At the ML-r2SCAN+rVV10 with HSE06 band edges level, MoSi2 (110) (I4/mmm) deposited on InSe (0001) (P6_3/mmc) (remark: this method failed a lab check) shows a Schottky barrier to the conduction band of -0.2 eV.

At the ML-DFT (r2SCAN) level, hexagonal CsF3KLi [P6_522, hexagonal] shows a ΔE_f of -3.0 eV atom⁻¹.

At the ML-DFT (r2SCAN) level, the Zn–Y exchange defect in hexagonal Y5Zn3 [P6_3/mcm, hexagonal] (charge: 0) shows a ΔE for site exchange of a nearby atom pair of 1.7 eV.

At the ML-HSE06+SOC level, the AlAsP (18.75% P)–AlAs heterointerface, strained to Al0.625Ga0.375As (001) (remark: this method failed a lab check) shows a barrier height for holes going from AlAs0.8125P0.1875 to AlAs of -0.1 eV.